Estimated by a model fitted to DFT

1. Fm-3m CoSi2(111) on P4mm BaTiO3(110): surrogate r²SCAN+rVV10 (remark: this method failed a lab check: work of separation) work of separation W_sep 1.4 J m⁻²